ML-r2SCAN+rVV10 with HSE06 band edges predicts that the WS₂ (0001)/BeO₂H₂ (001) interface has a conduction band offset (film relative to the substrate) of -2.80 eV.
ML-r2SCAN+rVV10 with HSE06 band edges predicts that I4/mcm BaTe2(112) on P-4m2 Ga2AsP(100) [zincblende (110)] has a conduction band offset (film relative to the substrate) of -0.49 eV.
ML-r2SCAN+rVV10 with HSE06 band edges predicts that P42/mnm SnO2(100) on P63/mmc BaAgP(10-10) has a conduction band offset (film relative to the substrate) of -1.39 eV.
ML-r2SCAN+rVV10 with HSE06 band edges gives the SnSe₂ (0001)/Mg₃Sb₂ (0001) interface, fit 2 a conduction band offset (film relative to the substrate) of -0.37 eV.
ML-r2SCAN+rVV10 with HSE06 band edges gives Pbcn CaNb2O6(010) on P3121 GeO2(10-11) a conduction band offset (film relative to the substrate) of 0.41 eV.
ML-r2SCAN+rVV10 with HSE06 band edges gives P42/mbc PdSe(100) on R-3m SnSb2Te4(0001) a conduction band offset (film relative to the substrate) of 0.02 eV.
ML-r2SCAN+rVV10 with HSE06 band edges gives Immm K2PtS2(011) on P42/nmc HfO2(101) a conduction band offset (film relative to the substrate) of -0.66 eV.
ML-r2SCAN+rVV10 with HSE06 band edges predicts that the BaGeO₃ (001)/GaAs (111)B interface has a conduction band offset (film relative to the substrate) of 0.48 eV.